Neither calculated nor measured, every value below is a machine-learned model's estimate of what the named method would find. Some random noise has been added.

For zinc substituting for boron paired with gold substituting for boron in h-boron nitride, the ML-HSE E_b for neutral defects (> 0 is attractive) is 1.9 eV.
For the binding energy (neutral pair from neutral constituents, energy cost of separating the pair) of Vac_Zn-Si_Zn in zinc-blende ZnSe (F4̄3m), ML-HSE yields about 3.5 eV.
For the E_b for neutral pair from neutral constituents (positive if bound) for the complex formed by a vanadium interstitial defect and an Ag interstitial defect in h-boron nitride, the ML-HSE value is 1.8 eV.
If you need the binding energy E_b for neutral pair from neutral constituents (positive = bound) for the Mg_Zn-V_O associate in wurtzite ZnO, ML-HSE gives -0.18 eV.
For the binding energy E_b (> 0 is attractive) for neutral defects for the (Re_Hf–v_Hf) defect complex in hafnium(IV) silicate (I4_1/amd, no. 141), the ML-HSE value is about 3.8 eV.
Modelling the Sb-S pair (SbO–SO) in α-stannous oxide with ML-HSE, one finds that the binding energy (neutral defects, positive = bound) is -0.23 eV.
